Machine-learning estimates, not calculations

{"formula": "4H-SiC", "case": "N on Si's site next to W on Si's site", "xc": "ML-estimated HSE06", "remark": "shallow levels aren't counted", "transition level above valence band (+2/+1) [eV]": 1.18}